Estimates, from a fitted model

compound | ML-estimated Debye temperature [K]
CeCo4Sb12 = 298
KGdC10 = 450
YRuAsO = 360
CuIr2Te3.69S0.31 = 161
YKP2 = 311
NdSiAg2 = 250
La0.25Sc0.75Ni2PGe = 407
BaCrCoPt2 = 189